* tetragonal ErCo2C2 [I4/mmm], C vacancy hopping, path: the easiest: ML-r2SCAN on a learned potential's paths migration barrier 3.06 eV
* amorphous Hf60Fe40 oxide: ML-r2SCAN with HSE06's shift (remark: a learned potential made the glass; this method failed a lab check) estimated Tauc gap 4.24 eV